Cu(111) on TiAl-ended Ti3AlC(001) (antiperovskite structure)
functional: ML-r2SCAN+rVV10
remark: this method failed a lab check
interface separation energy: 3.1 J/m²

N-terminated diamond(100) contacted by gadolinium hexaboride
functional: ML-r2SCAN
areal energy density of the interface: 2.1 J/m²

orthorhombic intermetallic VNi2 (Immm)
functional: ML-r2SCAN
remark: without LO-TO splitting
maximum zone-center phonon frequency (no LO-TO splitting): 285 cm-1

interface between cadmium(0001) and lithium gallate (010)
functional: ML-r2SCAN+rVV10 with HSE06 band edges
Ec − EF at the interface: 1.5 eV

NaSr2TaAl10Si (P4/nmm)
functional: ML-r2SCAN
shear modulus μ: 37 GPa

bilayer Nb3SBr7
functional: ML-r2SCAN+rVV10
remark: this method failed a lab check
separation energy per unit area: 0.25 J/m²

Ho3Cr2Te3Se6O (P21/c)
functional: ML-r2SCAN+rVV10
formation energy per atom: -1.5 eV per atom

orthorhombic BaScAgS3 (barium scandium silver sulfide) (Cmcm)
functional: ML-r2SCAN+rVV10
hole effective mass mh*: 0.8 m₀